Surrogate-model predictions

Formula; Theory; Remark; Result
Pnma SrZnO2(001) on P-3m1 Tm2O2S(0001); estimated r2SCAN+rVV10; -; work of interfacial separation 1.52 J/m^2
tetragonal W5Si3(110) on top of cubic SrO(100); estimated r2SCAN+rVV10; this method failed a lab check: work of separation; work of interfacial separation 1.13 J/m^2
orthorhombic BaAg2(112) on top of orthorhombic FeAl6(100); estimated r2SCAN+rVV10; -; work of interfacial separation 1.74 J/m^2
hexagonal Co(10-10) on top of cubic LaZn(110); estimated r2SCAN+rVV10; -; work of interfacial separation 3.22 J/m^2
cubic RuAl(111) on top of orthorhombic ZrGe2(001); estimated r2SCAN+rVV10; -; work of interfacial separation 3.75 J/m^2
La(001) in contact with corundum-structured Ga2O3(0001); estimated r2SCAN+rVV10; this method failed a lab check: a work of adhesion's change between two substrates; work of separation (WoS) 2.66 J/m^2
monoclinic MoO2(100) on top of trigonal AlPO4(10-10); estimated r2SCAN+rVV10; this method failed a lab check: work of separation; work of interfacial separation 1.56 J/m^2
cubic MgSe2(110) on top of monoclinic InTaO4(110); estimated r2SCAN+rVV10; -; work of interfacial separation 1.08 J/m^2
R-3m LaCuO2(11-20) on P63/mmc GaS(0001); estimated r2SCAN+rVV10; -; work of interfacial separation 0.35 J/m^2
monoclinic BiVO4(010) on top of monoclinic InTaO4(110); estimated r2SCAN+rVV10; -; work of interfacial separation 0.91 J/m^2
tetragonal CuMnAs(001) on top of fcc Pt(111); estimated r2SCAN+rVV10; -; work of interfacial separation 4.29 J/m^2
δ-NbN(100) on top of cubic YB6(110); estimated r2SCAN+rVV10; -; work of interfacial separation 2.13 J/m^2
monoclinic Nb2Se(001) on top of hexagonal VB2(10-12); estimated r2SCAN+rVV10; -; work of interfacial separation 2.33 J/m^2
hexagonal NbB2(0001) on top of antiperovskite Ti3InN(110); estimated r2SCAN+rVV10; -; work of interfacial separation 6.07 J/m^2
tetragonal AgGaSe2(101) on top of cubic BaSnO3(110); estimated r2SCAN+rVV10; -; work of interfacial separation 0.7 J/m^2
La(001) on YVO4(110) (zircon structure); estimated r2SCAN+rVV10; this method failed a lab check: a work of adhesion's change between two substrates; work of separation (WoS) 1.49 J/m^2